Estimated by a model fitted to DFT

Compound; Functional; Remark; Result
BaHfN2(001) [P4/nmm]/NaBr(110) [Fm-3m]; ML-r²SCAN+rVV10; -; interface separation energy 0.41 J m⁻²
Bi(0001) on InTaO4(010) (wolframite structure); ML-r²SCAN+rVV10; this method failed a lab check: a work of adhesion's change between two substrates; work of interfacial separation per unit area 0.49 J m⁻²
Ce(001) on a Li-terminated γ-LiAlO2-type LiAlO2(101) substrate; ML-r²SCAN+rVV10; this method failed a lab check: a work of adhesion's change between two substrates; work of interfacial separation per unit area 1.05 J m⁻²
Cr5B3(101) [I4/mcm]/NiAs(10-11) [P6_3/mmc]; ML-r²SCAN+rVV10; -; interface separation energy 3.8 J m⁻²